Rough figures, taken from calculations and perturbed at random

approximate DFT-HSE06 run on monoclinic HfO2 in P21/c, Lu on Hf's site finished: acceptor ionization energy (0/1-) = 0.54 eV